These calculated values have been blurred a little, so none is exact.

Result for Be at the B position paired with antisite N on the B sublattice (BeB–NB) in hexagonal boron nitride, approximate PBE0 level, trap level Et − Ev (1+/0): about 1.72 eV.
The table lists the approximate HSE06 trap level Et − Ev (4-/6-) for C on Al's site next to C on Al's site in α-Al2O3 (R-3c) (remark: C_Al–C_Al(-4) may not be converged; C_Al–C_Al(-6) may not be converged) as 6.89 eV.
We consider Hf on Al's site next to a vacancy of N in wurtzite AlN (P63mc), for which the approximate HSE06 trap level Et − Ev (2+/1+) is 2.7 eV.
With approximate HSE06, the trap level Et − Ev (0/1-) for a Pt substitutional paired with a F interstitial (Pt_Si–F_i) in silicon is 0.5 eV.
With approximate HSE06, the trap level Et − Ev (2+/1-) for an oxygen–yttrium divacancy (VO–VY) in cubic yttrium oxide (remark: the host may rearrange around v_O–v_Y(+2)) is 1.06 eV.
For Mg at the Hf position paired with a H interstitial (Mg_Hf–H_i) in hafnium oxide (Pca2_1, orthorhombic), the trap level Et − Ev (1-/3-) expected from approximate r2SCAN is 3.30 eV.
Approximate r2SCAN | N on O's site in HfO2 (Pca21) | trap level Et − Ev (1+/0) | 0.5 eV
The trap level Et − Ev (2-/3-) for P at the Ge position paired with a Si vacancy (PGe–VSi) in zincblende Si0.5Ge0.5 (an ordered alloy) (remark: at or just beyond a band edge in HSE06), according to approximate HSE06, is about 1.5 eV.
The approximate PBE0 number for the trap level Et − Ev (6+/1+) of N at the O position paired with Sb at the Sn position (NO–SbSn) in rutile tin dioxide (P4_2/mnm, tetragonal) (remark: N_O–Sb_Sn(+6) may not be converged; the host may rearrange around N_O–Sb_Sn(+6)) is about 1.06 eV.
In the case of antisite As on the B sublattice paired with C at the As position (AsB–CAs) in zincblende boron arsenide (remark: As_B–C_As(+1) can rearrange into a lower defect; As_B–C_As(0) can rearrange into a lower defect; As_B–C_As can rearrange into a lower defect), the trap level Et − Ev (1+/0) from approximate r2SCAN is 0.16 eV.
Next is C at the Ga position paired with P at the N position (CGa–PN) in gallium nitride (remark: C_Ga–P_N(+5) may not be converged; C_Ga–P_N(+1) can rearrange into a lower defect; C_Ga–P_N can rearrange into a lower defect), where approximate HSE06 puts the trap level Et − Ev (5+/1+) at about 0.18 eV.
The approximate HSE06 data give the trap level Et − Ev (1+/0) for N at the O position paired with Zr at the Si position (NO–ZrSi) in low quartz (silica) as about 1.74 eV.
If you need the trap level Et − Ev (1+/0) for Mn at the Al position (MnAl) in aluminum nitride, approximate r2SCAN gives about 1.38 eV.
Approximate PBE0 puts the trap level Et − Ev (0/1-) for F at the O position (FO) in monoclinic hafnium oxide (P2_1/c, monoclinic) at 5.86 eV.
